{"compound": "Sn3TiO8", "space_group": "Immm", "system": "B substitutional on Sn", "method": "ML-HSE06", "remark": "further charges may be stable", "trap level Et − Ev (1+/0) [eV]": 0.70}
{"compound": "PbSe", "space_group": "Fm-3m", "system": "Y substitutional on Pb", "method": "ML-HSE06", "remark": "further charges may be stable", "trap level Et − Ev (1+/0) [eV]": 0.73}
{"compound": "orthorhombic InDyO3", "system": "O vacancy", "method": "ML-HSE06", "remark": "further charges may be stable; 4f levels left out", "trap level Et − Ev (1+/0) [eV]": 2.93}
{"compound": "InAgS2", "space_group": "I-42d", "system": "Tm substitutional on Ag", "method": "ML-r2SCAN with HSE06 band edges", "remark": "further charges may be stable; 4f levels left out", "trap level Et − Ev (1+/0) [eV]": 1.45}
{"compound": "ordered Hg0.5Cd0.5Te0.5Se0.5", "space_group": "R3m", "system": "Y substitutional on Cd", "method": "ML-r2SCAN+rVV10 with HSE06 band edges", "remark": "further charges may be stable", "trap level Et − Ev (1+/0) [eV]": 0.35}
{"compound": "ZrCa4N4", "space_group": "P-1", "system": "Nb substitutional on Zr", "method": "ML-HSE06", "remark": "further charges may be stable", "trap level Et − Ev (1+/0) [eV]": 2.24}
{"compound": "In2BaO4", "space_group": "P2_1/c", "system": "H interstitial", "method": "ML-r2SCAN with HSE06 band edges", "remark": "further charges may be stable", "trap level Et − Ev (1+/0) [eV]": 2.68}
{"compound": "BaSi2P2", "space_group": "P4_2mc", "system": "Se substitutional on P", "method": "ML-HSE06", "remark": "further charges may be stable", "trap level Et − Ev (1+/0) [eV]": 1.34}